Estimated by a model fitted to DFT

SnO$_2$(100) covered by Au(111)
functional: ML-predicted r2SCAN+rVV10
remark: this method failed a lab check: work of separation
interface separation energy: 0.8 J/m^2

R-3m MgCN2(01-12) on Pna21 MgSiN2(010)
functional: ML-predicted r2SCAN+rVV10
interface separation energy: 0.9 J/m^2

Pt(100) covered by Cu(110)
functional: ML-predicted r2SCAN+rVV10
interface separation energy: 3.9 J/m^2

Fm-3m CoSi2(111) on P4/mmm TaRu(110)
functional: ML-predicted r2SCAN+rVV10
interface separation energy: 4.4 J/m^2

HfSi(210) covered by Nb$_3$Al$_2$C(100)
functional: ML-predicted r2SCAN+rVV10
interface separation energy: 3.1 J/m^2

Hf$_5$Te$_4$(110) covered by PrHg(110)
functional: ML-predicted r2SCAN+rVV10
interface separation energy: 1.3 J/m^2

CaTiSiO$_5$(100) covered by hexagonal CdSe(10$\bar{1}$0)
functional: ML-predicted r2SCAN+rVV10
interface separation energy: 0.5 J/m^2

P4/mbm Hf3Ge2(100) on Fm-3m ScS(100)
functional: ML-predicted r2SCAN+rVV10
interface separation energy: 2.1 J/m^2